At the ML-r2SCAN+rVV10 with HSE06 band edges level, Pm-3m TbHg(110) on I4/mmm La2O2Te(102) (remark: this method failed a lab check; 4f levels left out) shows an electron barrier of 0.92 eV. At the ML-r²SCAN level, ZrZn2Si3 (I4/mmm) shows a shear modulus of 70 GPa. At the ML-r²SCAN level, a dilute solid solution of yttrium in Zr (P63/mmc, no. 194) shows a heat of solution from its element of 0.35 eV. According to ML-r2SCAN+rVV10, monolayer ZrS3 on VS2 has a unrelaxed work of separation of 0.29 J/m².